{"formula": "W(S) alloy at 600 K", "xc": "ML-DFT (r2SCAN)", "grain boundary segregation free energy [eV]": -2.9}
{"formula": "Ti3Zr2La", "sg": "Immm", "case": "neutral Ti vacancy (V_Ti), Ti-rich", "xc": "ML-DFT (r2SCAN)", "ΔEf [eV]": 1.6}